Formula & Space group & System & Functional & Remark & Result \\
\hline
AgZn2AlTe4 & I-42m & Au on Al's site, in the growth that favours it most & ML-r²SCAN+rVV10 with HSE06 band edges & further charges may be stable & formation energy with the Fermi level at midgap 0.72 eV \\
SrSn3S4 & Pm & Al on Sn's site, in the growth that favours it most & ML-r²SCAN+rVV10 with HSE06 band edges & further charges may be stable & formation energy with the Fermi level at midgap 1.41 eV \\
Cd$_4$Te$_3$Se & Pmm2 & substitutional nitrogen on the selenium site (NSe) & an ML model of the study of a defect (r²SCAN+rVV10, against HSE06's band edges, with one trapped carrier's self-interaction removed) & further charges may be stable & defect formation energy E$_f$ (E$_F$ at midgap, most favorable chemical potentials) 2.73 eV \\
CaAs & P$\bar{6}$2m & substitutional silicon on the arsenic site (SiAs), in the growth that favours it most & ML-r²SCAN+rVV10 with HSE06 band edges & further charges may be stable & formation energy with the Fermi level at midgap 2.08 eV \\